Calculated results with some random noise added

YOF in R-3m, Ti migration by the vacancy mechanism, rhombohedral, on Y's site, paired with a vacancy of Y, charge -2 by approximate r2SCAN (remark: In r2SCAN the search met a form with two or more host atoms on other elements' sites, 2.3 eV under the path's top; The lowest form's or the saddle's largest moves, in the smaller cell and then in HSE06, add up to over 0.8 Å, so HSE06's value is less sure) -> long-range migration barrier (within the (0 0 1) plane) 3.21 eV
HfO2 in P21/c, As migration by the interstitial mechanism, monoclinic, charge -1 by approximate r2SCAN -> migration barrier (within the (1 0 0) plane) 1.71 eV
beta-Ga2O3 in C2/m, zinc on the gallium site by approximate HSE06 -> ε(+1/0) − E_V 0.94 eV
Si2N2O in Cmc21, P_Si substitution beside fluorine substituting for oxygen by approximate HSE06 (remark: the host may rearrange around F_O(0)) -> pair binding energy at total charge +1 1.42 eV
diamond cubic Si, nearest-neighbor pair of a Mn_i interstitial and Au replacing a Si atom by approximate HSE06 -> transition level above valence band (0/-1) 0.74 eV
crystalline InGaZnO4, with Ga and Zn ordered in rows, complex of N substituting for O and the O vacancy at nearest-neighbour separation by approximate HSE06 (remark: N_O–v_O(+6) may not be converged; the host may rearrange around N_O–v_O(+4); N_O–v_O(+4) may not be converged) -> transition level above valence band (+6/+4) 0.56 eV
3C-SiC, interstitial F atom carrying total charge -1 by approximate r2SCAN (remark: At the lowest form or the saddle a carrier is only weakly bound, and spreads over much of the supercell; At the highest saddle the closed shell isn't the lowest electronic state) -> migration barrier (in all three dimensions) 3.05 eV
zinc-blende GaAs, Te on As's site next to a vacancy of As by approximate HSE06 (remark: the host may rearrange around Te_As–v_As(0); Te_As–v_As can rearrange into a lower defect; v_As can rearrange into a lower defect) -> binding energy for all-neutral constituents 1.03 eV
bixbyite Y2O3, nearest-neighbour pair of one H atom in an interstitial position and substitutional F on the O site by approximate HSE06 -> pair binding energy at total charge +2 -0.08 eV
monoclinic ZrO2, Nb substituting for Zr beside Ca on the Zr site by approximate HSE06 -> binding energy associated with Ca_Zr(-2) + Nb_Zr(0) → Ca_Zr–Nb_Zr(-2) -0.24 eV
Si3N4, interstitial In atom carrying total charge +1, β-phase by approximate HSE06 -> migration barrier (along [0 0 1]) 0.1 eV
alpha-Al2O3, V_Al-V_O complex by approximate HSE06 (remark: the host may rearrange around v_Al–v_O(-3)) -> distance of the -2/-3 level below the conduction band 2.54 eV